ML estimates for materials that may not exist (not calculations)

amorphous TeHfOxNy (Te:Hf = 59:41, O:N = 59:41) / ML-r²SCAN with HSE06's shift (remark: a learned potential made the glass; this method failed a lab check) / estimated Tauc gap 2.80 eV
InGa5Ti [P4/mmm] / ML-r²SCAN / intraband plasma frequency 5.74 eV